Surrogate-model predictions for possibly hypothetical materials.

ML-r2SCAN+rVV10 run on Ta3Mo2Si3C (C2/m), (100) surface plane finished: specific surface energy = 2.67 J m⁻²
ML-DFT (r2SCAN) run on Sc3Hf2B4Co3 (R-3m), (01-12) surface plane finished: specific surface energy = 2.13 J m⁻²
ML-DFT (r2SCAN) run on Ga7Mn intermetallic (C2/m), (112) surface plane finished: specific surface energy = 0.59 J m⁻²
ML-DFT (r2SCAN) run on Si2N (I41/amd), (101) surface plane finished: specific surface energy = 1.08 J m⁻²
ML-DFT (PBEsol) run on Sn2GaAg4P (Cmmm), (110) surface finished: specific surface energy = 0.60 J m⁻²
ML-r2SCAN+rVV10 run on cadmium beryllium sulfide Cd4BeS5 (I-4), (110) surface plane finished: specific surface energy = 0.64 J m⁻²
ML-DFT (r2SCAN) run on Ni3Bi6Te3S2 (I213), (110) surface plane finished: specific surface energy = 0.32 J m⁻²
ML-r2SCAN+rVV10 run on Hf2B2O7 (P-1), (11-1) surface plane finished: specific surface energy = 1.20 J m⁻²
ML-DFT (r2SCAN) run on calcium palladium fluoride Ca7PdF16 (R-3m), (10-17) surface plane finished: specific surface energy = 0.54 J m⁻²
ML-DFT (r2SCAN) run on magnesium nitride Mg3N2 (R-3c), (02-21) surface plane finished: specific surface energy = 1.70 J m⁻²
ML-DFT (r2SCAN) run on Sr4Pt2Au intermetallic (R-3m), (11-23) surface plane finished: specific surface energy = 0.54 J m⁻²
ML-DFT (r2SCAN) run on Ca3RuO5 (P21), (001) surface finished: specific surface energy = 1.01 J m⁻²